* Tb2Mn(SO4)2(NbO3)2 (P-1), at 300 K: ML-r²SCAN lattice thermal conductivity at a crystallite size of 100 nm 1.78 W/m·K
* LuMoO4Br (C2/m), at 300 K: ML-r²SCAN lattice thermal conductivity at a crystallite size of 100 nm 1.28 W/m·K
* In7PbIrO8 (F-43m), at a temperature of 300 K: ML-r²SCAN lattice thermal conductivity at a crystallite size of 100 nm 2.82 W/m·K
* IrPb2Se5O17 (P-1), at 300 K: ML-r²SCAN lattice thermal conductivity at a crystallite size of 100 nm 0.79 W/m·K
* Zr2MnCr2AsO12 (C2/c), at a temperature of 300 K: ML-r2SCAN+U lattice thermal conductivity at a crystallite size of 100 nm 3.56 W/m·K
* yttrium oxysulphide (P-3m1), at a temperature of 300 K: ML-r²SCAN lattice thermal conductivity at a crystallite size of 100 nm 9.5 W/m·K
* Ca2Mn2O4Se (Pnma), at a temperature of 300 K: ML-r²SCAN lattice thermal conductivity at a crystallite size of 100 nm 2.62 W/m·K
* Tl12InAuS11 (Pnma), at a temperature of 300 K: ML-r²SCAN lattice thermal conductivity at a crystallite size of 100 nm 0.382 W/m·K
* C15H16N2O5 (P2_1), at a temperature of 300 K: ML-r²SCAN lattice thermal conductivity at a crystallite size of 100 nm 1.11 W/m·K
* Ce3MnAlS7 (P6_3), at a temperature of 300 K: ML-r²SCAN lattice thermal conductivity at a crystallite size of 100 nm 1.19 W/m·K
* lithium nickel oxide (P-4m2), at a temperature of 300 K: ML-r²SCAN lattice thermal conductivity at a crystallite size of 100 nm 17.1 W/m·K
* CuMnPO6 (P-31c), at a temperature of 300 K: ML-r2SCAN+U lattice thermal conductivity at a crystallite size of 100 nm 8.4 W/m·K
* KUAg3Sb3S6 (Cmm2), at a temperature of 300 K: ML-r²SCAN lattice thermal conductivity at a crystallite size of 100 nm 0.45 W/m·K
* CdBeSe2 (P3m1), at a temperature of 300 K: ML-r²SCAN lattice thermal conductivity at a crystallite size of 100 nm 4.7 W/m·K
* GdGaGe2O7 (P2_1/c), at a temperature of 300 K: ML-r²SCAN lattice thermal conductivity at a crystallite size of 100 nm 3.02 W/m·K
* AgInSnTe4 (R3), at a temperature of 300 K: ML-r2SCAN+rVV10 lattice thermal conductivity at a crystallite size of 100 nm 0.85 W/m·K
* BaSr3Mn4Te4O2F4 (P63mc), at 300 K: ML-r²SCAN lattice thermal conductivity at a crystallite size of 100 nm 1.07 W/m·K
* KNaEuTaO5 (P4/nmm), at a temperature of 300 K: ML-r²SCAN lattice thermal conductivity at a crystallite size of 100 nm 2.12 W/m·K
* Cu4HfTe4 (I-42m), at a temperature of 300 K: ML-r²SCAN lattice thermal conductivity at a crystallite size of 100 nm 1.76 W/m·K
* Cu2RuO5 (I4mm), at 300 K: ML-r²SCAN lattice thermal conductivity at a crystallite size of 100 nm 2.46 W/m·K
* CsBaCdB3S7 (P-4m2), at a temperature of 300 K: ML-r²SCAN lattice thermal conductivity at a crystallite size of 100 nm 0.57 W/m·K
* Be2SeO (R-3m), at a temperature of 300 K: ML-r²SCAN lattice thermal conductivity at a crystallite size of 100 nm 15.3 W/m·K
* SnSi2O5 (C2/c), at a temperature of 300 K: ML-r²SCAN lattice thermal conductivity at a crystallite size of 100 nm 1.98 W/m·K
* V2PPt2NO12 (P4mm), at 300 K: ML-r2SCAN+U lattice thermal conductivity at a crystallite size of 100 nm 5.3 W/m·K